Estimated by a model fitted to DFT

According to surrogate r2SCAN+rVV10, Fm-3m Au(111) on P63/mmc MgMoN2(10-10) (remark: this method failed a lab check: work of separation) has a W$_{sep}$ of 1.76 J/m². At the surrogate r2SCAN+rVV10 level, cubic LaPb$_{3}$(100) deposited on tetragonal Sr$_{3}$Ti$_{2}$O$_{7}$(001) (remark: this method failed a lab check: work of separation) shows a W$_{sep}$ of 0.79 J/m². According to surrogate r2SCAN+rVV10, orthorhombic MgGeN$_{2}$(100) deposited on orthorhombic GeAsSe(001) has a W$_{sep}$ of 0.46 J/m². According to surrogate r2SCAN+rVV10, the interface between Os(0001) and Li-terminated LiAlO$_{2}$(101) (γ-LiAlO2 type) (remark: this method failed a lab check: a work of adhesion's change between two substrates) has a W$_{sep}$ of 0.89 J/m². According to surrogate r2SCAN+rVV10, Cmcm BaPd(010) on P21/c Pb2O3(10-1) (remark: this method failed a lab check: work of separation) has a W$_{sep}$ of 1.84 J/m². At the surrogate r2SCAN+rVV10 level, monoclinic Cu$_{2}$GeS$_{3}$(010) deposited on cubic LaAlO$_{3}$(110) shows a W$_{sep}$ of 1.37 J/m². According to surrogate r2SCAN+rVV10, P21212 Pd7Se4(110) on P63/mmc MoS2(0001) (remark: this method failed a lab check: work of separation) has a W$_{sep}$ of 0.72 J/m². At the surrogate r2SCAN+rVV10 level, cubic NdCd(110) deposited on rhombohedral CdCl$_{2}$(0001) (remark: this method failed a lab check: work of separation) shows a W$_{sep}$ of 0.7 J/m². At the surrogate r2SCAN+rVV10 level, hexagonal CoSn(10$\bar{1}$0) deposited on orthorhombic Ru$_{5}$Si$_{3}$(010) shows a W$_{sep}$ of 4.41 J/m². According to surrogate r2SCAN+rVV10, tetragonal Rb$_{2}$HgO$_{2}$(001) deposited on cubic Na$_{3}$OCl(100) has a W$_{sep}$ of 0.38 J/m². According to surrogate r2SCAN+rVV10, cubic Pt(111) deposited on orthorhombic InI(001) (remark: this method failed a lab check: work of separation) has a W$_{sep}$ of 1.42 J/m². At the surrogate r2SCAN+rVV10 level, hexagonal AlB$_{2}$(10$\bar{1}$2) deposited on monoclinic Ta$_{2}$Te$_{3}$(20$\bar{1}$) shows a W$_{sep}$ of 0.7 J/m². According to surrogate r2SCAN+rVV10, cubic Nb$_{3}$Te(111) deposited on monoclinic V$_{2}$O$_{5}$(001) (remark: this method failed a lab check: work of separation) has a W$_{sep}$ of 3.85 J/m². At the surrogate r2SCAN+rVV10 level, hexagonal NbN(10$\bar{1}$0) deposited on cubic Cu(110) shows a W$_{sep}$ of 2.39 J/m². At the surrogate r2SCAN+rVV10 level, Fm-3m La(100) on Im-3m Ir3Ge7(100) shows a W$_{sep}$ of 3.04 J/m². According to surrogate r2SCAN+rVV10, cubic GaP(100) deposited on cubic Sr$_{3}$BiN(100) has a W$_{sep}$ of 1.69 J/m².